amorphous Ta-O-N (N/(N+O) = 0.42) was studied in ML-r²SCAN+rVV10 (remark: a learned potential made the glass), where its formation energy equals -2.25 eV per atom.

BaPtSi$_3$ in I4mm, #107 was studied in ML-r2SCAN meta-GGA, where its resistivity ρ at 300 K equals 24.9 μΩ cm.

Within ML-r2SCAN meta-GGA, Na$_4$Al$_3$Sn$_3$O$_{12}$I in P$\bar{4}$3n, #218 (remark: without LO-TO splitting) is found to have a highest-frequency Γ mode without LO–TO splitting of 900 1/cm.

the Pd(Co) alloy at 500 K was studied in ML-r2SCAN meta-GGA, where its grain boundary segregation free energy equals -0.17 eV.

A (100) slab of V$_4$GaN$_2$ in Cmcm, #63 was studied in ML-r2SCAN meta-GGA, where its work function Φ equals 3.74 eV.

HfO$_2$ with a largely disordered Mg$_3$Nb metal gate, with 7 O/nm² at the interface was studied in ML-r2SCAN meta-GGA (remark: a learned potential made the glass), where its unrelaxed W$_{sep}$ equals 3.20 J/m^2.

Within ML-r2SCAN meta-GGA, MgB$_2$C$_4$ in C2/c, #15 is found to have a predicted band gap of 0.54 eV.

Within ML-r2SCAN meta-GGA, Nb$_5$Se$_4$ in I4/m, #87 is found to have a modulus of rigidity (G) of 54 GPa.

Within ML-r²SCAN+rVV10, Pt3Sn(111) on MoN(10−11) (δ-MoN structure) (remark: this method failed a lab check) is found to have a separation work of 3.13 J/m^2.

Y$_6$In$_5$Sn$_3$Se$_8$ in P4mm, #99 was studied in ML-r²SCAN+rVV10 (remark: without LO-TO splitting), where its highest-frequency Γ mode without LO–TO splitting equals 217 1/cm.

K5CeBi3PS10 in P1, no. 1 was studied in ML-r²SCAN+rVV10, where its K$_0$ equals 24.5 GPa.

R-3m NaYS2(0001) on P-1 Bi4O7(010) was studied in ML-r²SCAN+rVV10 (remark: this method failed a lab check), where its ideal work of separation (W$_{sep}$) equals 1.03 J/m^2.

amorphous La–Co–Hf–P (65 at.% La, 14 at.% Co, 6 at.% Hf and 15 at.% P) was studied in ML-r2SCAN meta-GGA (remark: a learned potential made the glass), where its density (d) equals 6.64 g/cm3.

Rb$_2$Mg$_3$S$_4$ in Ibam, #72 (300 K) was studied in ML-r²SCAN+rVV10, where its lattice thermal conductivity κ$_{pure}$ of isotopically pure material equals 1.54 W/(m·K).

AlSb(001) with a VP overlayer was studied in ML-r²SCAN with HSE06 band edges (remark: this method failed a lab check), where its n-type Schottky barrier equals 1.00 eV.

YAg2Si in P63/mmc was studied in ML-r2SCAN meta-GGA, where its plasma energy ħω_p equals 3.91 eV.